Estimates for ideal, clean interfaces

{"compound": "tetragonal MoSi2(110) on a fcc Cu(111) substrate", "method": "ML-estimated r2SCAN+rVV10", "work of separation [J/m²]": 3.58}
{"compound": "C2/m Ni3Sn4(100) on Pca21 HfO2(100)", "method": "ML-estimated r2SCAN+rVV10", "remark": "this method failed a lab check: work of separation", "work of separation [J/m²]": 1.28}
{"compound": "Fm-3m Mg2Si(111) on F-43m BP(110)", "method": "ML-estimated r2SCAN+rVV10", "work of separation [J/m²]": 0.86}
{"compound": "hexagonal BN(0001) on an orthorhombic Sc2S3(001) substrate", "method": "ML-estimated r2SCAN+rVV10", "work of separation [J/m²]": 0.33}
{"compound": "hexagonal Ti(10-11) on an orthorhombic TiGe2(010) substrate", "method": "ML-estimated r2SCAN+rVV10", "work of separation [J/m²]": 3.86}
{"compound": "tetragonal Co2B(101) on a rhombohedral SrNiF6(10-10) substrate", "method": "ML-estimated r2SCAN+rVV10", "remark": "this method failed a lab check: work of separation", "work of separation [J/m²]": 1.59}
{"compound": "face-centered cubic Au(110) on a cubic PbSe(110) substrate", "method": "ML-estimated r2SCAN+rVV10", "remark": "this method failed a lab check: work of separation", "work of separation [J/m²]": 1.18}
{"compound": "cubic HfN(100) on a body-centered cubic Na(110) substrate", "method": "ML-estimated r2SCAN+rVV10", "work of separation [J/m²]": 0.63}